Calculated results with some random noise added

{"compound": "monoclinic HfO2", "space_group": "P21/c", "system": "nearest-neighbor pair of a vacancy on the O site and S in place of one O atom", "method": "approximate HSE06", "remark": "S_O–v_O(+8) is lower with its parts further apart; S_O–v_O(+8) has rearranged away from the named sites; S_O–v_O(+8) may not be converged; the host may rearrange around S_O–v_O(+8); S_O(+8) may not be converged; a level of S_O–v_O may be missing", "binding energy (positive if they attract) (Fermi level at the host's own trapped hole's level) [eV]": -2.78}
{"compound": "c-Si", "system": "Au on Si's site next to interstitial Li", "method": "approximate HSE06", "defect-pair binding energy for Au_Si(-1) + Li_i(+1) + e⁻ → Au_Si–Li_i(-1) [eV]": 1.1}